Estimates, from a fitted model

# ML-estimated atomic volume [Å³/atom]; ML-estimated compression modulus [GPa]; ML-estimated highest phonon frequency [cm⁻¹]; ML-estimated thermal conductivity [W/(m K)]; ML-estimated formation enthalpy per atom [eV/at.]
GaLa₃N: 25.8, 68, 330, 15.8, -0.94
Cs₃Ge₂: 42.7, 13.8, 220, 0.487, -0.30
Nd2AsGaO6: 12.92, 130, 750, 2.00, -2.83
YTa₀.₉₉Nb₀.₀₁O₄: 12.24, 173, 820, 3.21, -3.58
SnAg₄Se₃: 22.8, 45.7, 190, 0.258, -0.21
RbH5As6O6Cl2: 16.55, 17.8, 2000, 1.21, -0.88
Ti₂Si₂PH₅O₁₃: 10.28, 64, 2700, 2.53, -2.38
HoRbH₂S₂O₉: 13.24, 37.4, 2100, 1.25, -2.08